Machine-learning estimates for real and hypothetical materials (not simulated directly):

[ML-r²SCAN] Ba₂NiGa₃ in #69: wavelength of the dip in reflectivity = 457 nm
[ML-r²SCAN] Sr2ScPd4Zn3 in P-4m2: wavelength of the dip in reflectivity = 437 nm
[ML-r²SCAN] SrMg₂Pd₂Rh₂ in #166: wavelength of the dip in reflectivity = 500 nm
[ML-r²SCAN] In₆Ge₂Te₃Se in #12: wavelength of the dip in reflectivity = 538 nm
[ML-r²SCAN] Ge₃Co₄Zn in #123: wavelength of the dip in reflectivity = 470 nm
[ML-r²SCAN] ZrLa₂Ni₂ in #127: wavelength of the dip in reflectivity = 492 nm
[ML-r²SCAN] Sr3Ag3Ga2 in Cmcm: wavelength of the dip in reflectivity = 602 nm
[ML-r²SCAN] Ho₃ScCo₃Sn in #152: wavelength of the dip in reflectivity = 524 nm
[ML-r2SCAN+rVV10] SbPtTe in #156: wavelength of the dip in reflectivity = 711 nm
[ML-r²SCAN] Sr₃Sc₅ZnGe₅Ru₂ in #65: wavelength of the dip in reflectivity = 515 nm
[ML-r²SCAN] V₃Mo₈ in #12: wavelength of the dip in reflectivity = 417 nm
[ML-r²SCAN] Pt2GaAg in P4/mmm: wavelength of the dip in reflectivity = 521 nm
[ML-r²SCAN] Ta5Nb4Hf in P4/mmm: wavelength of the dip in reflectivity = 521 nm
[ML-r²SCAN] Sc3CuZn3Sn2 in P-62m: wavelength of the dip in reflectivity = 488 nm
[ML-r²SCAN] In6Si2S in P-62m: wavelength of the dip in reflectivity = 524 nm
[ML-r²SCAN] Sc6Fe5Cr in Cmmm: wavelength of the dip in reflectivity = 477 nm
[ML-r²SCAN] Ce₅O₂N₅ in #8: wavelength of the dip in reflectivity = 567 nm
[ML-r²SCAN] SrAl₂ in #227: wavelength of the dip in reflectivity = 504 nm
[ML-r²SCAN] Ti2CoCuC in P4/mmm: wavelength of the dip in reflectivity = 555 nm
[ML-r2SCAN+rVV10] CaTe3 in Cmcm: wavelength of the dip in reflectivity = 431 nm
[ML-r²SCAN] Sr₅Pb₃ in #193: wavelength of the dip in reflectivity = 551 nm
[ML-r²SCAN] Ti₄WIn₃ in #123: wavelength of the dip in reflectivity = 466 nm
[ML-r²SCAN] MgSrSb in C2/m: wavelength of the dip in reflectivity = 591 nm
[ML-r²SCAN] LaCoGeN in #129: wavelength of the dip in reflectivity = 579 nm